Task: estimate the ML-DFT-HSE06 result for Sb replacing Ge in AsCdGeP (space group Cc) (remark: further charges may be stable).
Answer: Ec − ε(0/-1) 0.0 eV